# Output of a DFT surrogate for real and hypothetical materials (not calculations)

## Mn₃Co₄PbO₁₅ (space group P4/mnc, No. 128), neutral vacancy on the O sublattice, in the oxygen-rich limit
ML-r2SCAN+U results
E_form: 1.14 eV

## Sr₄Cr₁₆Ag₃Pd₂₈Au₂₁ (space group C2/m, No. 12), neutral vacancy on the Au sublattice, in the gold-rich limit
ML-r2SCAN results
E_form: 0.97 eV

## CrHf₄N₅ (space group I4/mmm, No. 139), neutral vacancy on the N sublattice, in the nitrogen-rich limit
ML-r2SCAN results
E_form: 2.51 eV

## Rh₁₉Al₁₆Ga₂₆ (space group C2, No. 5), neutral vacancy on the Rh sublattice, in the rhodium-rich limit
ML-r2SCAN results
E_form: 0.72 eV